Surrogate-model predictions

Calculations on diffusion of interstitial rhenium in zinc-blende gallium monophosphide (F-43m) (q = -1) with ML-predicted hybrid DFT (HSE06) yield a migration barrier of 1.32 eV.

Calculations on fluorine at an interstitial site complexed with a beryllium-on-indium substitution in ZB indium monophosphide with ML-hybrid DFT (HSE06) yield an Eb (Be_In′ + F_i• ⇌ (Be_In-F_i)×, positive means attraction) of 0.89 eV.

Calculations on a nitrogen vacancy complexed with a zinc-on-silicon substitution in beta-trisilicon tetranitride with estimated hybrid DFT (HSE06) (remark: shallow levels aren't counted) yield a triple acceptor level (2-/3-) above Ev of 4.87 eV.

Calculations on Be on Mo's site next to N on S's site in 2H-MoS2 (P63/mmc) with ML-hybrid DFT (HSE06) yield an Eb (Be_Mo′ + N_S× ⇌ (Be_Mo-N_S)′, positive means attraction) of 0.47 eV.

With estimated hybrid DFT (HSE06), we obtain for an yttrium-on-hafnium substitution complexed with a beryllium-on-silicon substitution in zircon-type hafnium(IV) silicate an Eb (Be_Si× + Y_Hf′ ⇌ (Be_Si-Y_Hf)′, positive means attraction) of 0.35 eV.

Calculations on an yttrium-on-carbon substitution complexed with a fluorine-on-carbon substitution in 4H-carborundum (P63mc) with estimated hybrid DFT (HSE06) (remark: shallow levels aren't counted) yield a double donor level (2+/+) below Ec of 1.8 eV.

Calculations on the silicon self-interstitial complexed with a substitutional silver atom in c-elemental silicon with surrogate hybrid DFT (HSE06) (remark: shallow levels aren't counted) yield an acceptor level (0/-) above Ev of 1.04 eV.

With surrogate hybrid DFT (HSE06), we obtain for Nb on Hf's site next to interstitial Cr in monoclinic HfO2 (P21/c) (remark: shallow levels aren't counted) a triple acceptor level (2-/3-) below Ec of 0.08 eV.

Calculations on titanium-vacancy-assisted migration of titanium-site fluorine in rock-salt titanium(III) nitride (Fm-3m) with surrogate DFT (r2SCAN) yield a migration barrier of 3.52 eV.

With ML-estimated hybrid DFT (HSE06), we obtain for a copper-on-gallium substitution complexed with an aluminum-on-indium substitution in CuAu-I ordered InGaAs2 (P-4m2) (long-range-ordered alloy) an Eb (neutral defects, positive means attraction) of 0.01 eV.

With ML-estimated hybrid DFT (HSE06), we obtain for a silicon-on-titanium substitution complexed with a sodium-on-titanium substitution in antiferrodistortive strontium titanium trioxide an Eb (Fermi level at the conduction band minimum, positive means attraction) of 0.13 eV.

Calculations on diffusion of interstitial gold in orthorhombic yttrium(III) fluoride (Pnma) (q = +1) with ML-DFT (r2SCAN) yield a migration barrier of 1.14 eV.

Calculations on a sulfur-on-oxygen substitution complexed with a fluorine-on-oxygen substitution in hexagonal germanium(IV) oxide with surrogate hybrid DFT (HSE06) (remark: shallow levels aren't counted) yield a triple donor level (3+/2+) above Ev of 0.77 eV.

With estimated hybrid DFT (HSE06), we obtain for vanadium at an interstitial site complexed with a selenium-on-oxygen substitution in B1 magnesium monoxide an Eb (neutral defects, positive means attraction) of 0.47 eV.

With surrogate hybrid DFT (HSE06), we obtain for Te on O's site next to a vacancy of Al in α-Al2O3 (R-3c) an Eb (Te_O•• + V_Al× ⇌ (Te_O-V_Al)••, positive means attraction) of 6.78 eV.

Calculations on vanadium at an interstitial site complexed with a gallium-on-zinc substitution in B4 zinc monoxide with estimated hybrid DFT (HSE06) yield an Eb (Ga_Zn• + vanadium_i• ⇌ (Ga_Zn-vanadium_i)••, positive means attraction) of -0.59 eV.

Calculations on diffusion of interstitial palladium in zinc-blende ZnTe (F-43m) (q = 0) with estimated DFT (r2SCAN) yield a migration barrier of 0.39 eV.

Calculations on the nitrogen self-interstitial complexed with copper at an interstitial site in wurtzite gallium mononitride (P63mc) with estimated hybrid DFT (HSE06) yield an Eb (Cu_i• + N_i× ⇌ (Cu_i-N_i)•, positive means attraction) of 0.84 eV.

Calculations on a calcium-on-boron substitution complexed with a beryllium-on-boron substitution in hexagonal boron nitride with ML-hybrid DFT (HSE06) yield an Eb (Be_B′ + Ca_B′ ⇌ (Be_B-Ca_B)′′, positive means attraction) of -0.93 eV.

With surrogate hybrid DFT (HSE06), we obtain for nitrogen-vacancy-assisted migration of nitrogen-site tellurium in orthorhombic disilicon dinitride oxide (Cmc21) (q = +2) a migration barrier of 4.54 eV.

Calculations on Ag on Ca's site next to O on F's site in CaF2 (Fm-3m) with ML-estimated hybrid DFT (HSE06) yield an Eb (Ag_Ca× + O_F× ⇌ (Ag_Ca-O_F)×, positive means attraction) of 1.23 eV.

With ML-predicted hybrid DFT (HSE06), we obtain for fluorine at an interstitial site complexed with a sulfur-on-oxygen substitution in cubic diindium trioxide (remark: shallow levels aren't counted) a transition level (+/-) below Ec of 0.53 eV.

Calculations on an indium-on-tungsten substitution complexed with a carbon-on-tungsten substitution in 2H-tungsten(IV) sulfide (P63/mmc) with estimated hybrid DFT (HSE06) yield an Eb (neutral defects, positive means attraction) of 0.64 eV.

With ML-estimated hybrid DFT (HSE06), we obtain for a manganese-on-gallium substitution complexed with a chlorine-on-arsenic substitution in zinc-blende gallium monoarsenide an Eb (neutral defects, positive means attraction) of 1.72 eV.